ML estimates for materials that may not exist (not first-principles results).

ML-r2SCAN meta-GGA gives Zn3Ga2Cr12Se24 [I-4m2] an effective mass of a hole (m*_h) of 3.07 m_0.